# Properties predicted by machine learning for materials that may not exist

Q: What does ML-r²SCAN give for In3AsS3 (Cm) (remark: without LO-TO splitting)?
A: The highest zone-center phonon frequency is 336 cm-1.

Q: What does ML-r2SCAN with HSE06 band edges give for OsO2 on ZnO(10-10) (remark: this method failed a lab check)?
A: The electron barrier is 0.7 eV.

Q: What does ML-r2SCAN+rVV10 give for amorphous La63Pt31Si6 oxide (remark: a learned potential made the glass)?
A: The Young's modulus is 74 GPa.

Task: estimate the ML-r2SCAN+rVV10 with HSE06 band edges result for a film of rhombohedral InBO3 (10-11) on orthorhombic Si2N2O (110).
Answer: valence offset (film less substrate) -1.3 eV